# Learned estimates of DFT results for real and hypothetical materials (not simulated directly)

compound, space group, functional, work function [eV]
NbPd4In(010) slab, "C2/m, no. 12", ML-r2SCAN, 4.59
Mo3As(110) slab, "Pm-3n, no. 223", ML-r2SCAN+rVV10, 4.51
ErAl(001) slab, "Pnma, no. 62", ML-r2SCAN, 3.47
Y2RhPt(001) slab, "Amm2, no. 38", ML-PBEsol, 2.99
Hf2MoAl3(10-10) slab, "P63/mmc, no. 194", ML-r2SCAN, 3.81
pyrochlore Tl2Ir2O7(311) slab, -, ML-r2SCAN, 5.48
Zr5Ge3(110) slab, "P4/mmm, no. 123", ML-r2SCAN, 3.86
ZrTaW2(211) slab, "Fm-3m, no. 225", ML-r2SCAN, 3.87